Estimated by a model fitted to DFT

With ML-r2SCAN+rVV10, we obtain for the Fm-3m CsF (100)/R3m InSe (0001) interface a work of separation of 0.17 J/m2.
With ML-r2SCAN+rVV10, we obtain for the Pm-3m Cu3Au (100)/Fm-3m Cs2SnCl6 (100) interface (remark: this method failed a lab check: work of separation) a work of separation of 0.29 J/m2.
Calculations on the P-6m2 MoC (11-20)/P42/mnm TaO2 (110) interface with ML-r2SCAN+rVV10 yield a work of separation of 2.12 J/m2.
With ML-r2SCAN+rVV10, we obtain for the P6222 NbGe2 (10-11)/Pnma Nb2C (100) interface a work of separation of 3.53 J/m2.
Calculations on the P-31c Ti3O (10-11)/Pm-3m TmAu (110) interface with ML-r2SCAN+rVV10 yield a work of separation of 2.84 J/m2.
With ML-r2SCAN+rVV10, we obtain for the R-3c Zr3O (10-11)/P63/mmc Ti (10-10) interface a work of separation of 3.69 J/m2.
Calculations on P63/mcm Y5Si3(10-10) on Pnma Nb2C(100) with ML-r2SCAN+rVV10 yield a work of separation of 3.37 J/m2.
With ML-r2SCAN+rVV10, we obtain for the F-43m BeTe (110)/I-42m Cu2ZnGeSe4 (101) interface a work of separation of 0.52 J/m2.